At the ML-DFT-r2SCAN level, amorphous SiO2/HfO2 with an oxide layer of 50% V and 50% Zr (remark: a learned potential made the glass; this method failed a lab check; the HfO2 is largely crystalline) shows a Vth change of -0.16 V. According to ML-r²SCAN+D3, amorphous Ga0.25Te0.75 (remark: a learned potential made the glass) has an estimated electronic gap not counting tail states of 1.0 eV. According to ML-r²SCAN+rVV10, a film of K(110) on Sc2Si2O7(111) (remark: this method failed a lab check) has a work of separation (WoS) of 0.5 J/m2. At the ML-r²SCAN+D3 level, amorphous As26Te74 (remark: a learned potential made the glass) shows a formation energy of 0.1 eV/atom. At the ML-r²SCAN+rVV10 level, amorphous Si78N9H13 at 2.235 g/cm³ (remark: a learned potential made the glass) shows a Young modulus of 104 GPa. According to an ML model of a dielectric-dependent hybrid + SOC, Ba0.5Sr0.5ZrO3/KSbO3, (001) orientation, at the in-plane lattice constant of Sr0.5Pb0.5SnO3 (remark: this method failed a lab check) has a ΔE_c (KSbO3 relative to Ba0.5Sr0.5ZrO3) of -4.0 eV. At the ML-DFT-HSE06 level, substitutional Al on the Be site in monoclinic ordered BeSnAs1.5P0.5 (space group C2, no. 5) (remark: further charges may be stable) shows an ε(+1/0) − E_v of 1.3 eV. At the ML-DFT-r2SCAN level, V2C on Si(001), with interfacial In shows an interfacial energy of 1.5 J/m2. At the ML-r²SCAN+rVV10 level, amorphous Zn62Ta27Sn6Ga5 oxide (remark: a learned potential made the glass) shows a density of 6.7 g/cc. At the ML model of the study of adsorption in HSE06+D4 (starting from r²SCAN's structures) level, the (10-13) surface of Sc2Nb3Hg2C4 (space group P-3m1) shows an O adsorption energy (HSE06+D4) of -1.9 eV. At the ML-DFT-r2SCAN level, a MgPb/a-HfO2 stack (remark: a learned potential made the glass) shows an unrelaxed interfacial separation energy per unit area of 1.5 J/m2. At the ML model of a dielectric-dependent hybrid + SOC level, β-(In0.125Ga0.875)2O3/β-ScYO3, (010) orientation, at the in-plane lattice constant of β-Al0.25In0.25Ga1.5O3 (remark: this method failed a lab check) shows a ΔE_c (β-ScYO3 relative to β-In0.25Ga1.75O3) of 2.3 eV. According to ML-DFT-r2SCAN, tetragonal YAu2Si2 (space group P4/nmm, no. 129) has a ΔE_f of -0.5 eV/atom. At the ML-DFT (LDA) level, ThVN3 (space group Pm-3m) shows an incompressibility of 284 GPa. At the ML-r²SCAN+rVV10 with HSE06 band edges level, a RuAl(110) contact to single-layer PbI2 (remark: this method failed a lab check) shows a Schottky barrier to the conduction band of 0.7 eV. According to ML-r²SCAN+rVV10 with HSE06 band edges, I-42d ZnCN2(110) with a R-3m PtCoO2(11-20) overlayer, coincidence cell 2 (remark: this method failed a lab check) has a Schottky barrier to the conduction band of 3.0 eV.